These calculated values have been blurred a little, so none is exact

monoclinic HfO2 (P21/c), Y on Hf's site next to Y on Hf's site by approximate HSE06 (remark: the host may rearrange around Y_Hf–Y_Hf(+1)) → transition level above valence band (+1/0) 0.3 eV
3C-SiC (F-43m, #216), sodium diffusing interstitially, +1 charge state by approximate HSE06 → migration barrier (in all three dimensions) 2.05 eV